The numbers that follow are not calculations or measurements: all are machine-learned estimates of what the specified method would give. Some random noise has been added.

With surrogate HSE06, the defect-defect binding energy for the nearest-neighbour pair of Sr on the Si sublattice and Pd substituting for Si in Si (Fd-3m) (remark: all defects neutral) is 1.8 eV.
We report the surrogate HSE06 binding energy (cost of moving the two defects far apart, all species neutral) for substitutional Nb on the Ge site in the first coordination shell of interstitial Ag in Ge as about 1.7 eV.
The entry for an extra Nb atom between lattice sites as a nearest neighbour of one Bi atom in place of a host Ge atom in SiGe, ordered as zinc blende (the real alloy is random) records the surrogate HSE06 neutral-pair binding energy (positive when the pair is more stable than its separate neutral parts) as 0.3 eV.
The neutral binding energy (referenced to the two isolated neutral defects, positive if pairing is favoured) for SiGe with Cr substituting for Si sitting right next to La on the Ge sublattice, according to surrogate HSE06, is 2.29 eV.
The total vacancy-dopant binding energy for a single P2V defect in Si (Fd-3m) (remark: all defects neutral), according to surrogate HSE06, is about 3.4 eV.
Surrogate HSE06 puts the defect-pair binding energy (all species neutral, positive for attraction) for SiGe, ordered as zinc blende (the real alloy is random) containing a single Ru interstitial and one Cu atom in place of a host Si atom as nearest neighbours at 1.7 eV.
Surrogate HSE06 puts the attachment energy (one extra neutral interstitial joining a neutral cluster, positive if bound) for the GaV cluster in germanium after capturing a single Co interstitial at 3.4 eV.
For a complex of Pt occupying one Si site and an interstitial W atom at nearest-neighbour separation in SiGe, the binding energy (energy released when two neutral defects form a neutral pair) at the surrogate HSE06 level of theory is about 1.73 eV.
In the case of Hf at an interstitial site immediately neighbouring one O atom in an interstitial position in SiGe (F-43m), the pair binding strength (energy by which the neutral pair lies below its separate neutral constituents) from surrogate HSE06 is 1.0 eV.
Property: pairwise binding energy; system: the first-neighbour pair formed by the Mg_Si substitutional defect and As occupying one Ge site in SiGe, ordered as zinc blende (the real alloy is random) (remark: all defects neutral); surrogate HSE06 value: 1.8 eV.
The surrogate HSE06 functional places the neutral-pair binding energy (positive when the pair is more stable than its separate neutral parts) for Zn occupying one Ge site and Y occupying one Ge site on neighbouring sites in SiGe, ordered as zinc blende (the real alloy is random) at 1.50 eV.
Surrogate HSE06 predicts the pair binding strength (energy by which the neutral pair lies below its separate neutral constituents) for Ni at an interstitial site with interstitial Ni as its nearest neighbour in Ge (Fd-3m) to be 1.0 eV.
In the case of germanium containing Co at an interstitial site attached to a cluster of four In substituted next to a vacancy, the trap binding energy (last interstitial only, all species neutral, positive if trapped) from surrogate HSE06 is 1.68 eV.
In surrogate HSE06, the incremental interstitial binding energy associated with germanium containing an interstitial Mn atom attached to the vacancy-centred Te3V cluster (remark: all defects neutral) is 1.7 eV.
In surrogate HSE06, the incremental binding energy (separate cluster and interstitial minus the combined complex, all neutral) associated with a vacant site bordered by two Bi in substitutional positions in silicon with a single W interstitial attached is about 2.5 eV.
The short answer is that the surrogate HSE06 neutral-state binding energy for an interstitial Mo atom with a substitutional Hf atom as its nearest neighbour in Si is about 1.3 eV.
Evaluating the capture energy (drop in energy on adding one neutral interstitial to the neutral cluster) for Mn at an interstitial site attached to a single SV defect in Ge (Fd-3m) with surrogate HSE06 gives 3.6 eV.
We report the surrogate HSE06 interstitial trapping energy (energy before capture minus energy after, neutral charge states throughout) for the Au interstitial attached to a vacancy decorated with four Bi on adjacent substitutional sites in germanium as 0.77 eV.
